Surrogate-model predictions

1. Fm-3m Al(110) on Pmn21 Cu2MgSiSe4(010): ML-predicted r2SCAN+rVV10 (remark: this method failed a lab check: work of separation) W<sub>sep</sub> 0.76 J m⁻²
2. cubic RbF(100) covered by orthorhombic La<sub>3</sub>TaO<sub>7</sub>(001): ML-predicted r2SCAN+rVV10 W<sub>sep</sub> 0.54 J m⁻²
3. A15 W(111) covered by cubic LaH<sub>2</sub>(111): ML-predicted r2SCAN+rVV10 W<sub>sep</sub> 3.17 J m⁻²
4. cubic V<sub>3</sub>Sb(110) covered by cubic LaH<sub>2</sub>(111): ML-predicted r2SCAN+rVV10 W<sub>sep</sub> 2.44 J m⁻²
5. cubic Cu<sub>3</sub>VS<sub>4</sub>(110) covered by cubic pyrochlore Ca<sub>2</sub>Nb<sub>2</sub>O<sub>7</sub>(110): ML-predicted r2SCAN+rVV10 W<sub>sep</sub> 0.66 J m⁻²
6. hexagonal Nb<sub>2</sub>AlC(0001) covered by rhombohedral Ti<sub>5</sub>Al<sub>2</sub>C<sub>3</sub>(0001): ML-predicted r2SCAN+rVV10 W<sub>sep</sub> 5.1 J m⁻²
7. TiSi<sub>2</sub>(021) (Cmcm) covered by Mn5Si3-type Ti<sub>5</sub>Si<sub>3</sub>(10-10): ML-predicted r2SCAN+rVV10 W<sub>sep</sub> 3.53 J m⁻²
8. monoclinic Cu<sub>2</sub>SiS<sub>3</sub>(010) covered by rhombohedral BaTiF<sub>6</sub>(11-20): ML-predicted r2SCAN+rVV10 W<sub>sep</sub> 0.29 J m⁻²
9. I4/mmm NbGa3(101) on I4/mmm In(110): ML-predicted r2SCAN+rVV10 W<sub>sep</sub> 1.95 J m⁻²
10. hexagonal La<sub>10</sub>Si<sub>8</sub>O<sub>3</sub>(10-10) covered by β-Ta<sub>2</sub>N(11-2-1): ML-predicted r2SCAN+rVV10 W<sub>sep</sub> 2.5 J m⁻²
11. trigonal CaI<sub>2</sub>(0001) covered by Mn5Si3-type Ti<sub>5</sub>Si<sub>3</sub>(0001): ML-predicted r2SCAN+rVV10 (remark: this method failed a lab check: work of separation) W<sub>sep</sub> 0.53 J m⁻²
12. I41/amd YVO4(100) on Fdd2 Ba3P4(010): ML-predicted r2SCAN+rVV10 W<sub>sep</sub> 0.76 J m⁻²
13. orthorhombic RuGa<sub>2</sub>(001) covered by cubic YN(100): ML-predicted r2SCAN+rVV10 W<sub>sep</sub> 1.61 J m⁻²
14. Ba(110)/Ti-ended Ti<sub>2</sub>AlN(0001) interface: ML-predicted r2SCAN+rVV10 (remark: this method has passed no lab check, and failed one on pairs that react) W<sub>sep</sub> 2.02 J m⁻²
15. orthorhombic Gd<sub>3</sub>NbO<sub>7</sub>(010) covered by B1 NaH(100): ML-predicted r2SCAN+rVV10 W<sub>sep</sub> 0.62 J m⁻²
16. Fm-3m PbS(100) on I41/amd TbPO4(110): ML-predicted r2SCAN+rVV10 W<sub>sep</sub> 0.46 J m⁻²